Read every value below as a machine-learned estimate of what the stated method would give, not as a calculation or measurement. Some random noise has been added.

The estimated HSE06 functional places the binding energy (energy released when two neutral defects form a neutral pair) for the first-neighbour pair formed by an interstitial vanadium atom and the Sn_Ge substitutional defect in germanium at 0.1 eV.
At the estimated HSE06 level, the complex binding energy (sum of the two neutral formation energies minus that of the neutral pair) for a pair of adjacent defects in SiGe (F-43m) comprising substitutional Y on the Si site and P at a site normally held by Si is about 1.4 eV.
Within the estimated HSE06 approximation, the pairing energy (isolated neutral defects minus neutral pair, positive if bound) for La at a site normally held by Si and an extra O atom between lattice sites side by side in silicon takes the value 1.01 eV.
We consider the defect in Si made by adding a single W interstitial to a vacant site bordered by two Sn in substitutional positions, for which the estimated HSE06 sequential binding energy (energy with which the preformed neutral cluster holds one further neutral interstitial) is 2.4 eV.
With estimated HSE06, the binding energy (neutral pair relative to its separate neutral parts, positive if bound) for a pair of adjacent defects in SiGe, ordered as zinc blende (the real alloy is random) comprising the N_i defect and an empty Si lattice site is 2.2 eV.
For the binding energy (energy released when two neutral defects form a neutral pair) for the 1NN complex of the Nb interstitial with one Sn atom in place of a host Si atom in SiGe (F-43m), the estimated HSE06 value is about -0.09 eV.
This section concerns the first-neighbour pair formed by a single Cr interstitial and a single Li interstitial in Ge, whose neutral-state binding energy in estimated HSE06 is 1.04 eV.
Within the estimated HSE06 approximation, the pair dissociation energy (energy needed to split the neutral pair into isolated neutral defects) for the Fe interstitial with Cr at a site normally held by Si as its nearest neighbour in silicon takes the value about 2.59 eV.
In estimated HSE06, the pair dissociation energy (energy needed to split the neutral pair into isolated neutral defects) associated with SiGe with an extra N atom between lattice sites sitting right next to one Zr atom in place of a host Ge atom is about 2.57 eV.
Here the interstitial trapping energy for a single Sc interstitial trapped by the Sb4V cluster in silicon (remark: all defects neutral) is given by estimated HSE06 as about 1.4 eV.
Estimated HSE06 predicts the pair dissociation energy (energy needed to split the neutral pair into isolated neutral defects) for a substitutional In atom and one Be atom in place of a host Si atom in adjacent positions in the silicon lattice to be about 0.58 eV.
The estimated HSE06 total cluster binding energy for a vacancy whose nearest neighbours include two Al and one As in Ge (remark: all defects neutral) is about 2.4 eV.
The neutral complex binding energy for the nearest-neighbour configuration of O at an interstitial site and Nb on a host lattice site in Ge (Fd-3m), according to estimated HSE06, is 2.0 eV.
We consider the vacancy-dopant cluster Be3CV in Si (Fd-3m) (remark: all defects neutral), for which the estimated HSE06 total binding energy is 4.8 eV.
System: Re substituting for Ge adjacent to Sn on the Ge sublattice in SiGe, ordered as zinc blende (the real alloy is random); functional: estimated HSE06; defect binding energy (pair and separate parts all uncharged, positive means bound): about 0.03 eV.
